# Neural-network predictions for materials that may not exist (not simulated directly)

At the ML-r2SCAN and r2SCAN+rVV10 level, SrPb₄Se₅ (space group #139) shows a total (electronic + ionic) dielectric constant of 120.
According to ML-r2SCAN+U and HSE06, MnRu2O4 (space group Fd-3m) has a total (electronic + ionic) dielectric constant of 11.